C14H16ClNO2 [P21] / ML-r2SCAN+rVV10 / DOS effective mass md* of the conduction band: 6.9 mₑ
KAgMgS₂ [Cmme] / ML-r2SCAN+rVV10 shifted to the HSE06 gap / direct optical absorption coefficient α at λ = 589 nm: 0.0 per μm
HfV₂Co [R3m] / ML-r2SCAN meta-GGA / Fermi-level spin polarization magnitude: 3.4 %
Eu₃In₂P₄ [C2/c] / ML-r2SCAN meta-GGA / ωp,max: 0.54 eV
MgAgGa₁₄ [P4/mmm] / ML-r2SCAN meta-GGA / R(450 nm): 90.1 %
Y₆NpSe₁₂ [R-3] / ML-r2SCAN meta-GGA / energy distance to the next-lowest conduction band with the same spin orientation: 0.00 eV
CoPtZn₄P₂ [P-6m2] / ML-r2SCAN meta-GGA / total solar absorptance of an opaque surface: 49.7 %
Ru₆Zn₅Pd [Cmmm] / ML-r2SCAN meta-GGA / minimum unscreened ħω_p over polarizations: 3.68 eV
Cs8As7P [P21/c] / ML-r2SCAN meta-GGA / ε0 − ε∞: 3.94
Ti₈Ta₃Si [P4/mmm] / ML-r2SCAN meta-GGA / elastic stiffness constant C33: 165 GPa
Cu2HP3O9 [P1] / ML-HSE06 hybrid DFT / estimated smallest direct gap: 3.88 eV
TaNbO4 [Pmma] / ML-r2SCAN meta-GGA / D(EF) with spin-orbit interaction: 0.154 per eV per atom